Output of a DFT surrogate for materials that may not exist (not calculations).

Calculations on tetragonal TaW<sub>4</sub>Mo<sub>3</sub> (P4/mmm, No. 123) with ML-DFT-PBEsol yield an intrinsic resistivity at 300 K of 5.1 μΩ cm. With ML-DFT (r2SCAN), we obtain for Hf9Mn4V2Fe21 (Pmm2) an intrinsic resistivity at 300 K of 56 μΩ cm. Calculations on tetragonal LaYMg<sub>6</sub> (P4/mmm, No. 123) with ML-DFT-PBEsol yield an intrinsic resistivity at 300 K of 26.5 μΩ cm. With ML-DFT (r2SCAN), we obtain for Ca3Pt8In (R3m) an intrinsic resistivity at 300 K of 36.4 μΩ cm. Calculations on ErNiGa (Pnma) with ML-DFT (r2SCAN) yield an intrinsic resistivity at 300 K of 42.5 μΩ cm. With ML-DFT-PBEsol, we obtain for orthorhombic Y<sub>2</sub>Al<sub>3</sub>Ge (Pmm2, No. 25) an intrinsic resistivity at 300 K of 27.4 μΩ cm. Calculations on hexagonal CaCu<sub>2</sub>Al<sub>3</sub> (P6/mmm, No. 191) with ML-DFT (r2SCAN) yield an intrinsic resistivity at 300 K of 9.0 μΩ cm. With ML-DFT (r2SCAN), we obtain for Li6La2Sc14Ni9 (I4mm) an intrinsic resistivity at 300 K of 86 μΩ cm. Calculations on Ta6Ga6Co14Ni4W3 (P-6) with ML-DFT (r2SCAN) yield an intrinsic resistivity at 300 K of 85 μΩ cm. Calculations on La2GaAl5 (Amm2) with ML-PBEsol with spin–orbit coupling yield an intrinsic resistivity at 300 K of 37.3 μΩ cm. Calculations on cubic VNi<sub>3</sub> (Pm-3m, No. 221) with ML-DFT-PBEsol yield an intrinsic resistivity at 300 K of 19.6 μΩ cm. With ML-PBEsol with spin–orbit coupling, we obtain for orthorhombic Y<sub>3</sub>SbS (Pnma, No. 62) an intrinsic resistivity at 300 K of 117 μΩ cm. With ML-DFT (r2SCAN), we obtain for triclinic Tb<sub>2</sub>MgIrRu (P-1, No. 2) an intrinsic resistivity at 300 K of 42.1 μΩ cm. Calculations on tetragonal Yb<sub>2</sub>MgGe<sub>2</sub> (P4/mbm, No. 127) with ML-DFT (r2SCAN) yield an intrinsic resistivity at 300 K of 30.3 μΩ cm. With ML-DFT (r2SCAN), we obtain for ZrScN (P4/nmm) an intrinsic resistivity at 300 K of 29.4 μΩ cm. Calculations on monoclinic Sc<sub>6</sub>Zn<sub>4</sub>Fe<sub>5</sub>Ir<sub>2</sub>Pt<sub>3</sub> (P2<sub>1</sub>/m, No. 11) with ML-DFT (r2SCAN) yield an intrinsic resistivity at 300 K of 82 μΩ cm.